Estimated by a model fitted to DFT

formula  space group  case  theory  remark  result
zinc-blende ZnSe  F-43m  Cu on Zn's site next to interstitial F  ML-predicted HSE06 hybrid DFT  -  binding energy (positive if they attract) (between neutral defects) 0.46 eV
3C-SiC  F-43m  Be on Si's site next to Co on C's site  ML-estimated HSE06 hybrid DFT  shallow levels aren't counted  transition level above valence band (0/-1) 1.46 eV
monoclinic HfO2  P21/c  Ba on Hf's site next to P on O's site  ML-HSE06 hybrid DFT  -  binding energy (positive if they attract) (Ba_Hf(-2) + P_O(-1) → Ba_Hf–P_O(-3)) -0.21 eV
monoclinic Ga$_2$O$_3$  C2/m, no. 12  diffusion of the La$_\text{Ga}$-V$_\text{Ga}$ complex, β-phase, triply negative  ML-predicted r2SCAN meta-GGA  -  migration barrier 2.31 eV
wurtzite BeO  -  arsenic incorporated on the beryllium sublattice next to iron incorporated on the beryllium sublattice (As$_\text{Be}$–Fe$_\text{Be}$)  ML-estimated HSE06 hybrid DFT  shallow levels aren't counted  transition level above valence band (+1/-1) 5.69 eV
α-GaN  -  oxygen incorporated on the nitrogen sublattice next to a lithium interstitial defect (O$_\text{N}$–Li$_\text{i}$)  ML-estimated HSE06 hybrid DFT  shallow levels aren't counted  transition level above valence band (+2/0) 3.09 eV
α-Al$_2$O$_3$  -  sulfur incorporated on the oxygen sublattice next to titanium incorporated on the aluminum sublattice (S$_\text{O}$–Ti$_\text{Al}$)  ML-predicted HSE06 hybrid DFT  -  binding energy (positive if they attract) (between neutral defects) 0.26 eV
cubic CaF$_2$  Fm-3m, no. 225  bismuth hopping between interstitial positions, fluorite-type, singly negative  ML-estimated r2SCAN meta-GGA  -  migration barrier 0.89 eV
baddeleyite (ZrO$_2$)  -  lithium incorporated on the zirconium sublattice next to the oxygen vacancy (Li$_\text{Zr}$–V$_\text{O}$)  estimated HSE06 hybrid DFT  shallow levels aren't counted  transition level below conduction band (+2/+1) 4.49 eV
cubic ZnTe  F-43m, no. 216  germanium hopping between interstitial positions, zinc-blende, net charge 0  ML-predicted r2SCAN meta-GGA  -  migration barrier 0.56 eV
hexagonal WS$_2$  P6$_3$/mmc, no. 194  silicon hopping between interstitial positions, bulk 2H, net charge 0  ML-predicted r2SCAN meta-GGA  -  migration barrier 0.97 eV
diamond cubic Si  Fd-3m, no. 227  antimony at a substitutional site next to a manganese interstitial defect (Sb$_\text{Si}$–Mn$_\text{i}$)  ML-estimated HSE06 hybrid DFT  -  binding energy (positive if they attract) (between neutral defects) 0.2 eV
beta-Si$_3$N$_4$  P6$_3$/m, no. 176  magnesium incorporated on the silicon sublattice next to yttrium incorporated on the silicon sublattice (Mg$_\text{Si}$–Y$_\text{Si}$)  ML-predicted HSE06 hybrid DFT  -  binding energy (positive if they attract) (Mg_Si(-2) + Y_Si(-1) → Mg_Si–Y_Si(-3)) -1.22 eV
HfSiO4  I41/amd  Re migration by the interstitial mechanism, zircon-type, charge +3  ML-estimated r2SCAN meta-GGA  -  migration barrier 1.37 eV
zincblende GaAs  -  tantalum incorporated on the gallium sublattice next to a carbon interstitial defect (Ta$_\text{Ga}$–C$_\text{i}$)  surrogate HSE06 hybrid DFT  shallow levels aren't counted  transition level above valence band (+1/0) 0.8 eV
tetragonal SnO$_2$  P4$_2$/mnm, no. 136  diffusion of the Mo$_\text{Sn}$-V$_\text{Sn}$ complex, rutile, doubly negative  ML-predicted r2SCAN meta-GGA  -  migration barrier 3.83 eV